To the reader: each result here is what a machine-learned model estimates the named functional would give, not a calculation or measurement. Some random noise has been added.

In ML-predicted HSE06, the neutral binding energy (referenced to the two isolated neutral defects, positive if pairing is favoured) associated with a single Br atom replacing N and As at a site normally held by Si on neighbouring sites in β-Si3N4 is 3.0 eV.
In ML-predicted HSE06, the pair dissociation energy (energy needed to split the neutral pair into isolated neutral defects) associated with the nearest-neighbour configuration of interstitial Sc and Bi substituting for C in SiC (F-43m) is about 0.3 eV.
For reference, the ML-predicted HSE06 defect-pair binding energy for the 1NN complex of the Mn_i defect with the Se-on-C substitution in C (Fd-3m) (remark: all defects neutral) is about 1.5 eV.
Based on ML-predicted HSE06, the neutral complex binding energy for the 1NN complex of substitutional Ti on the Si site with a vacant N site in Si3N4 (P63/m) is estimated at about 1.2 eV.
With ML-predicted HSE06, the defect-pair binding energy for an extra O atom between lattice sites captured by a vacancy left by a missing La atom in La2O3 (P-3m1) (remark: all defects neutral) is 0.5 eV.
The ML-predicted HSE06 number for the pair binding energy of a complex of the Mn_Sn substitutional defect and Ta at an interstitial site at nearest-neighbour separation in SnO2 (remark: all defects neutral) is 3.86 eV.
Q: What is the ML-predicted HSE06 defect-pair binding energy (all species neutral, positive for attraction) for Li at a site normally held by Cu with Zr at an interstitial site as its nearest neighbour in cuprite Cu2O? A: about 0.6 eV.
Within ML-predicted HSE06, the binding energy (cost of moving the two defects far apart, all species neutral) for the 1NN complex of one Pt atom adsorbed on the sheet with substitutional W on the Mo site in monolayer MoSe2 comes to 1.19 eV.
